According to ML-r2SCAN+rVV10 with HSE06 band edges, the F-43m GaAs (100)/I-42d CuInSe2 (101) heterojunction has a valence-band offset (GaAs minus CuInSe2) of 0.33 eV.
According to ML-r2SCAN+rVV10 with HSE06 band edges, Fm-3m HoS(100) on F-43m InP(110) (remark: this method failed a lab check; 4f levels left out) has an electron barrier height of 0.40 eV.
According to ML-r²SCAN, the In3TlTe4As4S22(0 1 0) surface [Pnna, no. 52] has an ionization energy of 5.87 eV.
According to an ML model of the study of adsorption in HSE06 (starting from r2SCAN's structures), the (0 1 0) facet of Nd2RuC4 (neodymium ruthenium carbide) [Ibam, no. 72] has an E_ads(O) from HSE06 of -0.33 eV.